Please note that all values here are machine-learned estimates of the indicated method's results, not actual calculations or measurements. Some random noise has been added.

The value we adopt for the surrogate HSE06 pair stabilization energy (energy saved by combining two neutral defects into a neutral complex) of an extra Mo atom between lattice sites as a nearest neighbour of one Te atom in place of a host O atom in monoclinic HfO2 is 0.72 eV.
Going by surrogate HSE06, the incremental interstitial binding energy for one B atom in an interstitial position held at a complex of one vacancy and two Mg on adjoining lattice sites in silicon (remark: all defects neutral) should be 3.59 eV.
Turning to Si on the Ge sublattice at the junction of Yb3Ge5 and Ge(001) (remark: an idealized interface), the surrogate r2SCAN solute segregation energy (energy with the dopant at its preferred interface site less that with it in the semiconductor) amounts to -0.2 eV.
The surrogate HSE06 value of the pairing energy (isolated neutral defects minus neutral pair, positive if bound) for the nearest-neighbour configuration of Ni on a host lattice site and Fe at an interstitial site in Si (Fd-3m) is 1.7 eV.
In the case of an overlayer of Os(0001) on PbF2(110) (fluorite structure) with 5.1 atoms/nm² of Cl at the buried interface (remark: not checked against measurements), the interfacial work of separation from surrogate r2SCAN is 0.11 J/m2.
For a pair of adjacent defects in Ge comprising Au at a site normally held by Ge and H on the Ge sublattice, we find the surrogate HSE06 binding energy (energy released when two neutral defects form a neutral pair) to be about 0.8 eV.
Within the surrogate HSE06 approximation, the pair stabilization energy (energy saved by combining two neutral defects into a neutral complex) for SiGe (F-43m) with the Au interstitial sitting right next to Na at a site normally held by Ge takes the value 3.6 eV.
Entry for an interface holding 0.62 ML of H between Os(0001) and ZnO(10-10) (wurtzite structure) (remark: not checked against measurements): surrogate r2SCAN work of separation after relaxation = 0.6 J/m2.
